A fitted model's guesses (not calculations):

Mg2SnEr [P4/mmm] was studied in ML-r2SCAN, where its ΔH_f equals -0.46 eV/atom.

Within ML-r2SCAN+U+rVV10, Sc3YCs2Br3Cl9 [P-1] is found to have a ΔH_f of -2.29 eV/atom.

RuPr5Ge2 [Pbam] was studied in ML-r2SCAN, where its ΔH_f equals -0.64 eV/atom.

Within ML-HSE06, CdIn3AsTe4 [P1] is found to have a ΔH_f of -0.46 eV/atom.